Calculated results with some random noise added

Crystal & Symmetry & Case & Theory & Remark & Result \\
\hline
o-HfO2 & Pca21 & N substituting for O & approximate HSE06 & - & 0/-1 transition level relative to the CBM (downward) 4.08 eV \\
HfZrO4 & Pc & H_i defect directly beside the Hf monovacancy, an ordered alloy & approximate HSE06 & the host may rearrange around v_Hf–H_i(+1); the host may rearrange around v_Hf–H_i(0) & charge transition level (+1/0) below the conduction band minimum 4.28 eV \\
wurtzite AlN & - & C on the N site next to Li at an Al site & approximate HSE06 & C_N–Li_Al can rearrange into a lower defect & -1/-2 thermodynamic level below the CBM 3.22 eV \\
β-Ga2O3 & - & complex of Sn in place of one Ga atom and a vacant O site & approximate HSE06 & at or just beyond a band edge in HSE06 & ε(+1/-1) measured down from the conduction band edge -0.09 eV \\